Estimates for ideal, clean interfaces

When C2/m NbAs2(001) on Im-3m Cs(100) is calculated with ML-estimated r2SCAN+rVV10, the work of interfacial separation is 1.1 J m⁻².